Machine-learning estimates, not calculations

| formula | case | method | pairing energy (positive means attraction) for n-type limit, EF = Ec [eV] |
|---|---|---|---|
| gallium monoarsenide | Si_As-Mn_Ga complex | ML-predicted HSE06 | -0.44 |